Approximate values from a learned model for real and hypothetical materials.

When Gd7AcO12 [I212121] (at 300 K) is calculated with ML-r²SCAN, the heat-capacity-weighted anharmonic linewidth-to-frequency ratio in percent is 1.77.